Estimates from a network trained on simulations:

Ba3SnO6 (R-3, rhombohedral), neutral V_{Sn}, Sn-rich limit by ML-DFT (r2SCAN) => formation energy 8.20 eV
Ba3Sr3In2Ga2P8 (111) surface (P-1, triclinic) by ML-r2SCAN+rVV10 => γ_surf 0.71 J m-2